All results below come from a machine-learned surrogate that estimates what the named method would give; none is a calculation or measurement. Some random noise has been added.

Modelling CaWO$_4$(001) coated with Au(001), with 3.7e14 atoms/cm² of P at the boundary (remark: this method failed a lab check: a work of adhesion's change between two substrates) with surrogate r2SCAN+rVV10, one finds that the relaxed separation energy per unit area is 0.4 J/m2.
Q: What is the surrogate HSE E_bind (positive = bound) for neutral defects for the Ag–Mn complex (Ag_i–Mn_i) in rutile stannic oxide (#136)? A: about 0.28 eV.
We report the surrogate HSE Eb (positive if bound) for neutral defects for the C_Si–S_Si center in diamond cubic silicon (Fd-3m) as about 0.82 eV.
What does surrogate HSE give for the binding energy (positive if they attract) (between neutral defects) of a complex of substitutional P on the O site and H at an interstitial site in antiferrodistortive TiSrO$_{3}$? 3.3 eV.
Using surrogate HSE, we find that the binding energy (positive if they attract) (between neutral defects) for Mg on Ge's site next to Ni on Ge's site in diamond-cubic Ge (Fd-3m) is about 1.2 eV.
Modelling the TiN(001)-on-WC-terminated W$_2$C(110) interface carrying 11.3 atoms of Si per square nanometre (remark: not checked against measurements) with surrogate r²SCAN, one finds that the work of separation after relaxation is 0.69 J/m2.
The surrogate r²SCAN prediction for the interfacial segregation energy of Bi on a host lattice site located at the Ge(001)/PdGe (MnP type) boundary (remark: an idealized interface) is about -1.3 eV.
